NaTlTe (P4/nmm), Na interstitial migration, ion charge: 1, path: the easiest / ML-HSE06 on a learned potential's paths / activation energy for migration: 0.17 eV
NiInSe2 (I-42d), Ni migration by the interstitial mechanism, path: the easiest / ML-r²SCAN on a learned potential's paths / activation energy for migration: 0.36 eV
RhGe (Pnma), Ge interstitial migration, path: the easiest / ML-r²SCAN on a learned potential's paths / activation energy for migration: 0.52 eV
Ti3SrBa2O9 (R32), O vacancy migration, ion charge: -2, path: the easiest / ML-r²SCAN on a learned potential's paths / activation energy for migration: 0.55 eV
TlInO2 (R-3m), Tl migration by the vacancy mechanism, charge: 1, path: the easiest / ML-HSE06 on a learned potential's paths / activation energy for migration: 0.74 eV
InSc3Se6 (P3m1), Se interstitial migration, ion charge: 2, path: the easiest / ML-r²SCAN on a learned potential's paths / activation energy for migration: 0.53 eV
MgNb2O6 (C2/m), Mg migration by the vacancy mechanism, charge: 2, path: the easiest / ML-r²SCAN on a learned potential's paths / activation energy for migration: 1.38 eV
BeAl2Si2O8 (I41/acd), Si migration by the interstitial mechanism, charge: 2, path: the easiest / ML-HSE06 on a learned potential's paths / activation energy for migration: 1.59 eV
Ga2In2Ca3 (C2/m), Ga interstitial migration, path: the easiest / ML-r²SCAN on a learned potential's paths / activation energy for migration: 0.46 eV
Ra5Sb3F (I4/mcm), F interstitial migration, ion charge: -1, path: the easiest / ML-r²SCAN+rVV10 on a learned potential's paths / activation energy for migration: 0.67 eV
Sn2BaSb2 (I4/mmm), Sb vacancy migration, path: the easiest / ML-r²SCAN+rVV10 on a learned potential's paths / activation energy for migration: 0.48 eV
Hf14Zn12AgAu4 (P-42m), Hf migration by the vacancy mechanism, path: the easiest / ML-r²SCAN on a learned potential's paths / activation energy for migration: 1.34 eV
W2YLiO8 (P2/c), Y vacancy migration, ion charge: 3, path: the easiest / ML-r²SCAN on a learned potential's paths / activation energy for migration: 2.24 eV
In2ZnY3 (P4/mmm), In vacancy migration, path: the easiest / ML-r²SCAN on a learned potential's paths / activation energy for migration: 0.92 eV
K3UO2F5 (I41/a), U migration by the vacancy mechanism, charge: 2, path: the easiest / ML-HSE06 on a learned potential's paths / activation energy for migration: 2.26 eV
Ga3AgAs2S2 (P-42m), Ag vacancy migration, ion charge: 1, path: the easiest / ML-r²SCAN+rVV10 on a learned potential's paths / activation energy for migration: 0.60 eV
TiZrSr2O6 (Fm-3m), O vacancy migration, ion charge: -2, path: the easiest / ML-r²SCAN on a learned potential's paths / activation energy for migration: 0.57 eV
Mn3AsS4 (Pmn21), Mn vacancy migration, ion charge: 1, path: the easiest / ML-r²SCAN on a learned potential's paths / activation energy for migration: 0.65 eV
Hf3Al4C6 (R-3m), Al migration by the interstitial mechanism, path: the easiest / ML-r²SCAN on a learned potential's paths / activation energy for migration: 1.20 eV
Nb2SrO6 (Pbam), Sr interstitial migration, ion charge: 2, path: the easiest / ML-HSE06 on a learned potential's paths / activation energy for migration: 2.94 eV
Ga4Rh2Ba3 (C2/m), Ga vacancy migration, path: the easiest / ML-r²SCAN on a learned potential's paths / activation energy for migration: 1.27 eV
Eu6WO12 (R-3), O migration by the vacancy mechanism, charge: -2, path: the easiest / ML-r²SCAN on a learned potential's paths / activation energy for migration: 0.87 eV
Ni2SbTe2 (P63/mmc), Ni vacancy migration, path: the easiest / ML-r²SCAN+rVV10 on a learned potential's paths / activation energy for migration: 1.72 eV
VO2Cl (P4/n), Cl vacancy migration, ion charge: 2, path: the easiest / ML-r²SCAN on a learned potential's paths / activation energy for migration: 0.71 eV
Cd7ZnSe8 (F-43m), Zn interstitial migration, ion charge: 2, path: the easiest / ML-HSE06 on a learned potential's paths / activation energy for migration: 0.90 eV
Nb4Ca5O15 (P-3m1), Ca vacancy migration, ion charge: 2, path: the easiest / ML-HSE06 on a learned potential's paths / activation energy for migration: 0.76 eV
Zn2B2O5 (P-1), O vacancy migration, ion charge: -2, path: the easiest / ML-HSE06 on a learned potential's paths / activation energy for migration: 0.93 eV
RhFe5B2O12 (P21/m), B vacancy migration, ion charge: 3, path: the easiest / ML-r²SCAN on a learned potential's paths / activation energy for migration: 2.37 eV
MoBaO4 (I41/a), Ba interstitial migration, ion charge: 2, path: the easiest / ML-r²SCAN on a learned potential's paths / activation energy for migration: 0.17 eV
UCu2K2Se4 (C2/m), Cu vacancy migration, ion charge: 2, path: the easiest / ML-r²SCAN on a learned potential's paths / activation energy for migration: 0.74 eV
NiMn2 (I4/mcm), Mn vacancy migration, path: the easiest / ML-r²SCAN on a learned potential's paths / activation energy for migration: 0.79 eV
CaTe (Fm-3m), Ca interstitial migration, ion charge: 2, path: the easiest / ML-r²SCAN+rVV10 on a learned potential's paths / activation energy for migration: 0.78 eV